| Formula | Space group | Functional | D(EF) [per eV per atom] |
|---|---|---|---|
| Y₂Ni₂Rh₄B | I4/mmm, no. 139 | ML-DFT (r2SCAN) | 0.62 |
| Rb₉K₄O₃ | I23, no. 197 | ML-DFT (r2SCAN) | 0.345 |